Output of a DFT surrogate for real and hypothetical materials (not calculations):

RbKAg₂Br₄ in P2₁/c / ML-r2SCAN+rVV10 / predicted band gap 2.45 eV
AgMg (110)/SrHfO₃ (001) interface / ML-r2SCAN+rVV10 (remark: this method failed a lab check) / work of separation 1.22 J/m²